Output of a DFT surrogate for materials that may not exist (not first-principles results).

Task: estimate the ML-r²SCAN+U result for EuGe2O7V (C2).
Answer: enthalpy of formation -2.41 eV atom⁻¹

Task: estimate the ML-r²SCAN+rVV10 result for Sr2TiO4(001) (I4/mmm)/ZrO2(110) (Pca2_1) (remark: this method failed a lab check).
Answer: work of separation W_sep 1.77 J/m²